Machine-learning estimates, not calculations

Crystal	Space group	System	Method	Remark	Result
θ-Al2O3	-	complex of Si at an Al site and a Zr atom occupying an Al site	ML-estimated HSE06	shallow levels aren't counted	thermodynamic -1/-2 level above the valence band 6.32 eV
HfZrO4	Pc	N_O-C_i pair, an ordered alloy	ML-predicted HSE06	shallow levels aren't counted	thermodynamic charge transition level (+3/+1) from the valence band 3.34 eV
wurtzite ZnO	-	nearest-neighbor pair of substitutional phosphorus on the zinc sublattice and a carbon atom occupying an oxygen site	ML-predicted HSE06	shallow levels aren't counted	+2/+1 charge-state transition energy above the VBM 2.11 eV
wurtzite GaN	-	Ge in place of one Ga atom paired with Mn in place of one Ga atom	surrogate HSE06	shallow levels aren't counted	location of ε(+1/0) above the valence band edge 1.17 eV
baddeleyite-type HfO2	-	one Si atom in place of a host Hf atom paired with an interstitial Li atom at nearest-neighbour distance	ML-estimated HSE06	shallow levels aren't counted	(0/-1) level measured from the valence band maximum 4.63 eV
wurtzite AlN	P63mc	Re occupying one Al site and Sc on the Al sublattice side by side	ML-estimated HSE06	shallow levels aren't counted	+2/+1 level, VBM-referenced 2.12 eV